Machine-learning estimates for materials that may not exist (not first-principles results):

ML-r2SCAN+rVV10 with HSE06 band edges gives I-42d CuAlS2(110) with a P4/nmm TmOI(001) overlayer, lattice match 2 (remark: 4f levels left out) a band offset VBM(TmOI) − VBM(CuAlS2) of -0.35 eV.